crystal; symmetry; method; remark; result
In0.1875Al0.6875Ga0.125N/InxAl1−xN (x = 0.1875) heterostructure on a (10−10) ZnO substrate; -; ML-HSE06 with spin–orbit coupling; this method failed a lab check; electron barrier from the first layer into the second 0.08 eV
Cu3CaGe; #63; ML-r2SCAN meta-GGA; -; energy of formation -0.22 eV/atom